## ScWN₃ (P2₁/m, monoclinic), (101) slab
ML-r²SCAN results
mean in-plane tensile surface stress: 0.6 N/m

## Ni₂Mo(CN)₈ (I4/mcm, tetragonal), (211) slab
ML-r²SCAN results
mean in-plane tensile surface stress: 0.2 N/m

## Ba2Ca2P2O (I4/mmm), (001) surface
ML-r²SCAN results
mean in-plane tensile surface stress: 1.1 N/m

## BaTeSb (P6₃/mmc, hexagonal), (10-10) slab
ML-r2SCAN+rVV10 results
mean in-plane tensile surface stress: 0.3 N/m

## YGe₅ (Immm, orthorhombic), (011) slab
ML-r²SCAN results
mean in-plane tensile surface stress: 0.5 N/m

## Y10Sc8C2N11 (C2/m), (001) surface
ML-r²SCAN results
mean in-plane tensile surface stress: 0.2 N/m

## Ti₁₂Fe₁₂N₅ (F-43m, cubic), (210) slab
ML-r²SCAN results
mean in-plane tensile surface stress: 1.4 N/m

## Na₄V₃S₁₄ (C2/c, monoclinic), (112) slab
ML-r²SCAN results
mean in-plane tensile surface stress: 0.1 N/m